# Output of a DFT surrogate for real and hypothetical materials (not calculations)

Fe4Nb2O9 [Cc]
functional: ML-PBEsol+U
remark: without LO-TO splitting
top zone-centre optical mode: 766 cm⁻¹